Estimates, from a fitted model

For each compound: ML-estimated C_11 [GPa]; ML-estimated enthalpy of formation [eV/atom]; ML-estimated highest optical phonon frequency [THz]; ML-estimated average volume per atom [Å³]; ML-estimated Debye temperature [K]
Bi0.25Sr0.75 = 42.0 -0.67 3.7 40.3 165
ZrBr2.17Cl0.7 = 36.1 -1.74 9.8 29.9 154
Re3Bi3.36Te3.64 = 107 -0.02 5.8 26.8 130
HoMn6Ga6 = 191 -0.29 8.6 15.07 401
Co0.8Mn0.2 = 210 -0.07 8.4 11.67 441
La1.83Sr0.17CuO4 [I4/mmm, No. 139] = 258 -2.92 17 13.67 420
TmNi2B2Al = 290 -0.60 22 11.95 470
Cu2Ag0.4Pt0.6 = 218 -0.08 7.3 13.14 292
DyCu2B2C = 271 -0.36 33 11.46 407
Ta0.8W0.2 = 308 -0.04 5.4 17.56 275
Na2AgBiF6 = 74 -2.33 14 14.62 251
CaIF = 66 -3.03 10 25.0 207
MgAs [P63/mmc, No. 194] = 95 -0.59 9.0 21.7 320
MgW6O13 = 333 -2.09 24 11.21 438
Ca3In4Fe8 = 108 -0.11 8.1 18.59 286
Ca3NbCoO7 [I4/mmm, No. 139] = 216 -2.87 23 12.01 512
Ge2Mo5Si = 414 -0.26 12 14.65 500
Ce3PrEr3S12 = 124 -2.30 10 22.9 294
ZrNb2Sn = 212 -0.38 7.0 19.67 257
CsBS2 = 23.3 -1.04 32 29.4 148
Mg3ZrF10 = 153 -3.91 18 11.75 535
In1.39Pt2.61 = 258 -0.50 6.1 16.69 224
CeRhMg6 = 86 -0.28 8.7 22.5 295
HfMgO3 = 337 -3.55 21 11.13 529
ZrGa0.0394B1.9306 = 555 -1.05 24 10.32 908
Tb0.99Ni0.01P = 207 -1.75 7.4 22.9 350
YB = 186 -0.55 20 17.42 434
CeLa4O8 = 203 -3.75 18 16.91 369
Co2O = 218 -0.69 14 10.38 363
Na3PbI5 = 25.2 -1.11 4.4 37.6 127
Zr0.6Sm0.4O1.9 = 281 -3.82 23 13.20 521
FeRu3Br11 = 35.6 -0.53 8.7 27.1 142